Machine-learning estimates, not calculations

At the ML-estimated HSE06 level, vacancy-mediated tin diffusion on the zinc sublattice in zinc-blende SZn (No. 216) (-2 charge state) shows a migration barrier of 1.59 eV.